Sc2NiGe (space group P21/m, no. 11)
functional: ML-DFT-r2SCAN
localised surface plasmon Q factor (−ε1/ε2) for 633 nm light: 0.05

Li4Sc6Ga7Co2 (space group Imm2, no. 44)
functional: ML-DFT-r2SCAN
localised surface plasmon Q factor (−ε1/ε2) for 633 nm light: 0.04